Estimated by a model fitted to DFT

compound, case, functional, result
α-Al2O3, complex of a germanium atom occupying an aluminum site and lutetium on the aluminum site, ML-predicted HSE06, E_B (neutral) 0.12 eV
polar orthorhombic HfO2, nearest-neighbour configuration of C occupying one O site and the Co interstitial, estimated HSE06, binding energy (positive if they attract) (C_O(-2) + Co_i(+1) → C_O–Co_i(-1)) 1.29 eV